| Compound | Space group | System | Functional | Remark | Result |
|---|---|---|---|---|---|
| GeSi2O6 | P212121, No. 19 | (011) face, from the bulk band edges | ML-r2SCAN meta-GGA | - | VBM depth below vacuum 9.0 eV |
| CaZr2O2N2 | Cmc21 | (021) surface | ML-r2SCAN meta-GGA | - | VBM depth below vacuum 4.7 eV |
| MnW7Se15Br | Cm, No. 8 | - | ML-r²SCAN+rVV10 | - | heat of formation -0.6 eV atom⁻¹ |
| bilayer LaZrP2Se6 | - | - | ML-r²SCAN+rVV10 | this method failed a lab check | work of separation 0.27 J m-2 |
| Ca4Te2SeO | P2/m, No. 10 | - | ML-r²SCAN+rVV10 | - | G 33 GPa |
| Ba5NpTcW2O13 | C2/m | - | ML-r2SCAN meta-GGA | - | effective mass of electrons 1.5 m_0 |
| Zr3Ir/BAs(110) stack | - | - | ML-r2SCAN meta-GGA | - | interfacial energy γ -0.2 J m-2 |
| C12H18N2Zn | P-1, No. 2 | - | ML-r²SCAN+rVV10 | without LO-TO splitting | highest phonon wavenumber at q = 0 (without LO–TO splitting) 3185 cm-1 |
| NaSn2SbAsP | C2, No. 5 | - | ML-r²SCAN+rVV10 | - | predicted VBM–CBM gap 0.7 eV |
| zirconium pyroarsenate (ZrAs2O7) | P-1, No. 2 | (010) face | ML-r2SCAN meta-GGA | - | VBM depth below vacuum 8.5 eV |
| glassy silicon scandium oxynitride (Si0.92Sc0.08O1.499N0.307) | - | - | ML-r2SCAN meta-GGA | a learned potential made the glass | predicted band gap including tail states 3.6 eV |
| copper monotelluride (CuTe) | Imma, No. 74 | (101) face | ML-RPBE | - | DFT-RPBE adsorption energy E_ads of H 0.3 eV |